Neural-network predictions for known or invented materials:

Task: estimate the ML model of a dielectric-dependent hybrid + spin-orbit coupling result for La0.5Bi0.5InO3/Ba0.5Sr0.5Zr0.25Ti0.75O3 on LaGa0.25Sc0.75O3(001) (remark: this method failed a lab check).
Answer: ΔE<sub>c</sub> (Ba<sub>0.5</sub>Sr<sub>0.5</sub>Zr<sub>0.25</sub>Ti<sub>0.75</sub>O<sub>3</sub> relative to La<sub>0.5</sub>Bi<sub>0.5</sub>InO<sub>3</sub>) -1.19 eV

Task: estimate the ML-HSE06 result for C<sub>10</sub>H<sub>10</sub>Br<sub>2</sub>CdN<sub>2</sub> (Pnnm, #58).
Answer: predicted VBM–CBM gap 3.71 eV

Task: estimate the ML-HSE06 result for a Li substitutional on Cd in Cd2 Mg1 Te4 Zn1 (I-4, #82) (remark: further charges may be stable).
Answer: acceptor level (0/-) above E<sub>v</sub> 0.08 eV

Task: estimate the ML-r2SCAN result for a V<sub>2</sub>Ga<sub>5</sub>/Si(110) stack, with interfacial P.
Answer: interfacial energy γ 0.83 J m⁻²

Task: estimate the ML-TASK result for Al2 Mg1 O7 Sc2 (Pm, #6).
Answer: predicted VBM–CBM gap 5.55 eV

Task: estimate the ML-r2SCAN with HSE06 band edges result for a F self-interstitial in Ca1 F8 La2 (C2/m, #12) (remark: further charges may be stable).
Answer: acceptor level (0/-) above E<sub>v</sub> 2.12 eV

Q: What does ML-r2SCAN on a learned potential's paths give for Sr migration by the interstitial mechanism in SrHgMg (P63mc) (path: the easiest)?
A: The migration barrier is 0.26 eV.

Task: estimate the ML-r2SCAN with HSE06 band edges result for a vacancy on the O sublattice in Fe1 O3 Sc1 (Pnma, #62) (remark: further charges may be stable).
Answer: donor level (+/0) above E<sub>v</sub> 2.69 eV

Q: What does ML-r2SCAN on a learned potential's paths give for O vacancy diffusion in LaTaO<sub>4</sub> (lanthanum tantalate) (P2/c, #13) (ion charge: -2, path: the easiest)?
A: The migration barrier is 0.85 eV.

Task: estimate the ML-HSE06 + spin-orbit coupling result for the AlAs/Al<sub>0.125</sub>Ga<sub>0.875</sub>As heterojunction (substrate: AlP(001)) (remark: this method failed a lab check).
Answer: ΔE<sub>c</sub> (Al<sub>0.125</sub>Ga<sub>0.875</sub>As relative to AlAs) 0.43 eV

Task: estimate the ML-r2SCAN result for Cs4 Ge1 Te4 (P4<sub>2</sub>/nmc, #137).
Answer: shear modulus 4.56 GPa

Task: estimate the ML-r2SCAN result for a Pt<sub>3</sub>Co electrode on SiO<sub>2</sub> (remark: a learned potential made the glass).
Answer: unrelaxed work of adhesion 0.49 J m⁻²